1. Cd2GeS4 (P-42m), (100) surface: ML-DFT-r2SCAN ionisation energy 6.50 eV
2. monoclinic RuSr₂Cl₆(101̄) slab (P2₁/c): ML-DFT-r2SCAN ionisation energy 5.20 eV
3. monoclinic Ca₃Li₄Si₂N₆(201) slab (C2/m): ML-DFT-r2SCAN ionisation energy 3.04 eV
4. Ag2SnSe2S (Cmc21), (010) surface: ML-r2SCAN+rVV10 ionisation energy 5.60 eV